melt-quenched amorphous Hf–Si–Lu–O–N (24.5 at.% Hf, 13.7 at.% Si, 4.7 at.% Lu, 4 at.% O and 53 at.% N)
functional: ML-r2SCAN
remark: a learned potential made the glass
static dielectric constant: 20

Rh2AgAs (P21), (10-2) surface
functional: ML-r2SCAN+rVV10
work function: 4.7 eV

CoSi₂(111) deposited on InP(110)
functional: ML-r2SCAN+rVV10 with HSE06 band edges
remark: this method failed a lab check
electron barrier: 0.2 eV

Na₂SbAsO₆ (R3, no. 146)
functional: ML-G0W0 with spin-orbit coupling
estimated band gap: 6.0 eV

TlAg₃Al₄N₁₂ (Im-3, no. 204)
functional: ML-r2SCAN
bulk modulus: 209 GPa

La₃Rh₂Pd₂Ge₄ (Immm, no. 71)
functional: ML-r2SCAN
estimated band gap: 0.0 eV

melt-quenched amorphous SiC:H (57 at.% Si, 25 at.% C and 18 at.% H, 2.136 g/cc)
functional: ML-r2SCAN+rVV10
remark: a learned potential made the glass
formation energy: 0.2 eV/atom

Nb₃Sn contact on Si(111)
functional: ML-r2SCAN with HSE06 band edges
remark: this method failed a lab check
electron barrier: 0.3 eV

TiN(001)/Ta-terminated Ta₂AlC(0001)
functional: ML-r2SCAN+rVV10
remark: this method failed a lab check
work of separation: 3.0 J/m²

SrSiN₂ (P3m1, no. 156), (10-11) face
functional: ML-r2SCAN
ionization potential: 2.7 eV

melt-quenched amorphous SiN₀.₃₇ (2.422 g/cc)
functional: ML-r2SCAN+rVV10
remark: a learned potential made the glass
formation energy: -0.3 eV/atom

Rb₂Ni₂(SeO₄)₃ (P2₁3, no. 198)
functional: ML-HSE06
static dielectric constant: 7

SbGeF₆ (P-1, no. 2)
functional: ML-HSE06
estimated band gap: 4.0 eV

CuGaOS (P2₁/c, no. 14)
functional: ML-r2SCAN
electron effective mass: 0.26 m_e

BiOCl(001)/AlP(110) heterointerface
functional: ML-r2SCAN+rVV10 with HSE06 band edges
valence offset (film less substrate): -2.4 eV

Cu₂FeAlS₄ (I-42m, no. 121), (213) face, from the bulk band edges
functional: ML-r2SCAN
ionization potential: 5.8 eV

Sr₆BiGa(BO₃)₆ (R-3, no. 148), neutral Ga vacancy, Ga-rich conditions
functional: ML-r2SCAN
formation energy: 8.7 eV

melt-quenched amorphous Si–P–O (26.9 at.% Si, 5.5 at.% P and 67.6 at.% O)
functional: ML-r2SCAN with HSE06's shift
remark: a learned potential made the glass; this method failed a lab check
estimated Tauc gap: 7.9 eV

melt-quenched amorphous In–Zn–W–O (19.9 at.% In, 14.7 at.% Zn, 5.2 at.% W and 60.2 at.% O)
functional: ML-r2SCAN
remark: a learned potential made the glass
static dielectric constant: 17

Y₃MgSc₂In₄ (Pmmn, no. 59)
functional: ML-r2SCAN
bulk modulus: 61 GPa

La₄Mo₂O₁₁ (P4₂/n, no. 86)
functional: ML-r2SCAN+U
electron effective mass: 4 m_e

RbCa₄(CO₃)₃(OH)₃·3H₂O (P6₃, no. 173)
functional: ML-r2SCAN+U+rVV10
formation energy: -2.0 eV/atom

LaMg₅Ni₂ (Immm, no. 71)
functional: ML-r2SCAN
bulk modulus: 52 GPa

crystalline Mo₃TaN₄ in contact with amorphous SiO₂
functional: ML-r2SCAN
remark: a learned potential made the glass
unrelaxed work of separation: 0.9 J/m²

C₁₃H₁₁ClF₂V₂O₃ (P-1, no. 2)
functional: ML-r2SCAN+rVV10
hole mass: 24 m_e

SrNiP₂O₇ (P-1, no. 2), (011) face
functional: ML-r2SCAN+U+rVV10
ionization potential: 7.1 eV

La3YGe4Te4 (Cm)
functional: ML-r2SCAN+rVV10
bulk modulus: 56 GPa

Nb₃Sb in contact with amorphous HfO₂
functional: ML-r2SCAN
remark: a learned potential made the glass; this method failed a lab check
effective work function: 3.9 eV

NbB₂ contact on AlGaN₂(0001)
functional: ML-r2SCAN
interface energy: 0.3 J/m²

amorphous Hf32Ba31Nb22Ti15 oxide
functional: ML-r2SCAN
remark: a learned potential made the glass
static dielectric constant: 17

CuPd(110) on BaO(110) (rock salt structure)
functional: ML-r2SCAN+rVV10 with HSE06 band edges
electron barrier: 1.2 eV

CaMg(AsO4)F (C2/c), S on F's site
functional: ML-r2SCAN with HSE06 band edges
remark: further charges may be stable
transition level above valence band (0/-1): 3.8 eV